Ca₅NiAg₄ in P4/mmm
functional: ML-DFT (r2SCAN)
Debye temperature: 224 K

KAl₅S₈ in C2/m
functional: ML-DFT (r2SCAN)
Debye temperature: 430 K

CaMn₃Sb in I4mm
functional: ML-DFT (r2SCAN)
Debye temperature: 269 K

Y₅TiN₆ in C2/m
functional: ML-DFT (r2SCAN)
Debye temperature: 667 K

Ti₃NbV₄Rh₅ in Imm2
functional: ML-DFT (r2SCAN)
Debye temperature: 426 K

Sc₆FeAu₂ in P-62m
functional: ML-DFT (r2SCAN)
Debye temperature: 239 K

Be₃Zn₉Fe₃CuSe₁₆ in Cmcm
functional: ML-DFT (r2SCAN)
Debye temperature: 273 K

Mg6CuNi2PtRh2 in Cmmm
functional: ML-DFT (r2SCAN)
Debye temperature: 378 K

V₄SiB₁₀ in P6/mmm
functional: ML-DFT (r2SCAN)
Debye temperature: 1023 K

La₇Ni₂In in P4/mbm
functional: ML-DFT (r2SCAN)
Debye temperature: 156 K

Sb₂Ru₂O₇ in Fd-3m
functional: ML-DFT (r2SCAN)
Debye temperature: 564 K

HfZr₅Zn₄ in P4/mmm
functional: ML-DFT (r2SCAN)
Debye temperature: 301 K

CoCr₄B₂O₁₀ in P2₁/c
functional: ML-r2SCAN+U
Debye temperature: 788 K

ScZnSi in P6₃mc
functional: ML-DFT (r2SCAN)
Debye temperature: 509 K

Ba2NiGe2O7 in P-421m
functional: ML-DFT (r2SCAN)
Debye temperature: 348 K

Y₂MoO₅ in Pnma
functional: ML-r2SCAN+U
Debye temperature: 610 K